Values estimated by a neural network for real and hypothetical materials (not calculations)

Q: What does ML-r²SCAN give for a single Hf ↔ Zr site swap in Hf-Zr-Mn-Ir compound HfZrMnIr (F-43m, No. 216) (charge: 0)?
A: The site-exchange energy for two neighboring atoms is -0.10 eV.

Task: estimate the ML-r2SCAN+rVV10 with HSE06 band edges result for Te2SO7(110) covered by K3P(0001).
Answer: VBM of K3P relative to Te2SO7 2.59 eV

Q: What does ML-r2SCAN+rVV10 give for NbS2Br2 (C2/m, No. 12)?
A: The electron band mass is 1.56 mₑ.

Task: estimate the ML-r²SCAN result for Cr3Ir on amorphous HfSiO4 (remark: a learned potential made the glass; this method failed a lab check).
Answer: gate electrode EWF 4.42 eV